Task: estimate the ML-r²SCAN+U result for MoFeCaO4 in Pmc21.
Answer: G-modulus 75 GPa

Task: estimate the ML-r²SCAN+rVV10 result for Ga3AlSe6 in C2/m.
Answer: G-modulus 18.0 GPa

Q: What does ML-r2SCAN give for Rh3Ru3Cu6In8Al4 in R3m?
A: The G-modulus is 52 GPa.

Q: What does ML-r2SCAN give for Sr2LaMg9 in R-3m?
A: The G-modulus is 18.8 GPa.